Crystal	Method	Remark	ΦBn [eV]
Sc3RuC4/GaN (0001) contact	ML-r²SCAN with HSE06 band edges	this method failed a lab check	0.85
Tb/GaN (10-10) contact	ML-r²SCAN with HSE06 band edges	this method failed a lab check; 4f levels left out	0.71
YAu/Ge (001) contact	ML-r²SCAN with HSE06 band edges	this method failed a lab check	0.22
Ca5Ge3/SiGe (001) contact	ML-r²SCAN with HSE06 band edges	this method failed a lab check	0.61
PtIn2/3C-SiC (110) contact	ML-r²SCAN with HSE06 band edges	this method failed a lab check	0.79
Pd5B2/4H-SiC (0001) contact	ML-r²SCAN with HSE06 band edges	this method failed a lab check	1.51
V3B2/GaAs (001) contact	ML-r²SCAN with HSE06 band edges	this method failed a lab check	0.59
RuSb/In2AsP (110) contact	ML-r²SCAN with HSE06 band edges	this method failed a lab check	-0.06
Re3B/ZnSe (001) contact	ML-r²SCAN with HSE06 band edges	this method failed a lab check	1.41
YGa/GaSb (001) contact	ML-r²SCAN with HSE06 band edges	this method failed a lab check	0.23
V/AlGaN2 (10-10) contact	ML-r²SCAN with HSE06 band edges	this method failed a lab check	1.44
Nb3Au/β-Ga2O3 (001) contact	ML-r²SCAN with HSE06 band edges	this method failed a lab check	0.05